Rough figures, taken from calculations and perturbed at random.

Property: vacancy formation energy; system: Co migration by the vacancy mechanism in W (Im-3m, bcc, on W's site, paired with a vacancy of W); approximate r²SCAN value: about 3.4 eV.
With exchange and correlation described by approximate r²SCAN, the segregation energy per defect for a (10-15) grain boundary in Ru with C at interstitial sites 1 and 3 is about -1.9 eV.
Result for the Cu interstitial at the interface between GaAs and the Ge(001) substrate (1.55×10¹⁴ atoms/cm²) (remark: another sort of site lies lower), approximate r²SCAN level, segregation energy (from the interior of GaAs): -0.3 eV.
System: the junction between InAs and AlAsSb (Sb fraction 0.75), pseudomorphic on GaSb(001); functional: approximate HSE06 + spin-orbit coupling; hole barrier from the first layer into the second: about 0.12 eV.
Within approximate r²SCAN, the binding energy (positive if they attract) (B_Si(-1) + P_Si(+1) → B_Si–P_Si(0)) for a B_Si-P_Si pair in sinoite (Si2N2O) comes to 1.04 eV.
In approximate r²SCAN, the vacancy formation energy associated with Ag migration by the vacancy mechanism in Cu (Fm-3m, fcc, on Cu's site, paired with a vacancy of Cu) is about 1.29 eV.
